Predictions of a model fitted to DFT for known or invented materials (not simulated directly)

According to ML-r2SCAN with HSE06's shift, glassy Ta₂O₅-ZnO-HfO₂ (33.3 mol% Ta₂O₅ and 13.3 mol% HfO₂, balance ZnO) (remark: a learned potential made the glass; this method failed a lab check) has an estimated Tauc gap of 4.72 eV.